Estimates for ideal, clean interfaces

According to estimated r²SCAN+rVV10, hafnium oxide (111) [Fm-3m]/magnesium hydride (100) [P42/mnm] has a work of separation per unit area of 0.95 J/m2.
According to estimated r²SCAN+rVV10, Sc5Ge3 (10-10) [P63/mcm]/iron platinum (001) [P4/mmm] has a work of separation per unit area of 3.88 J/m2.
At the estimated r²SCAN+rVV10 level, Cmcm NiB(110) on Fm-3m ThP(100) shows a work of separation per unit area of 2.68 J/m2.
According to estimated r²SCAN+rVV10, ThRh3 (100) [Pm-3m]/platinum tetrafluoride (100) [Fdd2] (remark: this method failed a lab check: work of separation) has a work of separation per unit area of 4.74 J/m2.